## a-SiC:H (75 at.% Si, 18 at.% C and 7 at.% H, 2.175 g/cm3)
ML-r2SCAN meta-GGA results
remark: a learned potential made the glass
static dielectric constant: 15.6